Estimated by a model fitted to DFT

Fd-3m LaNi2 (111)/Pm-3m MgAg (111) junction
functional: estimated r2SCAN+rVV10
work of separation W_sep: 2.03 J m-2

Fm-3m BaTe(100) on R-3m NaRhO2(10-14)
functional: estimated r2SCAN+rVV10
work of separation W_sep: 0.72 J m-2